# Surrogate-model predictions for possibly hypothetical materials

- VMoMg6 (P-6m2): ML-r²SCAN plasma frequency ωp 2.74 eV
- AmOBr (americium oxybromide) (P4/nmm): ML-r2SCAN+rVV10 plasma frequency ωp 0.43 eV
- Hf8O3N2 (P-1): ML-r²SCAN intraband plasma energy at the r2SCAN level 2.36 eV
- Nb2Ni9Na (P4/mmm): ML-r²SCAN plasma frequency ωp 2.35 eV